{"compound": "Na4TeO5", "space_group": "I4/m", "system": "(210) surface, from the bulk band edges", "method": "ML-DFT (r2SCAN)", "VBM depth below vacuum [eV]": 5.35}
{"compound": "trigonal Ba₃AgPd₇", "space_group": "#162", "method": "ML-DFT (LDA)", "compression modulus [GPa]": 93}